ML-DFT-r2SCAN gives the (105) surface of Ca3Au4Sn7 (Immm) a meta-GGA (r2SCAN) adsorption energy for *H of 0.01 eV.